| crystal | method | remark | result |
|---|---|---|---|
| NbB–GaN (000-1) interface | ML-DFT-r2SCAN | - | interface energy 1.6 J/m^2 |
| amorphous Si90La10 oxynitride with 28% N | ML-r²SCAN+rVV10 | a learned potential made the glass | mass density 3.0 g cm⁻³ |